1. CoHf2N2 [I4/mmm], (103) slab: ML-r2SCAN meta-GGA work function 3.38 eV